# Machine-learning estimates for real and hypothetical materials

ML-DFT-r2SCAN predicts that VZrSi2 (space group Amm2) has a longitudinal wave speed cL of 7.37 km/s.
ML-DFT-r2SCAN predicts that Tl5Ni2Ir (space group I4/mcm) has a cohesion energy calculated with SO coupling of 2.76 eV per atom.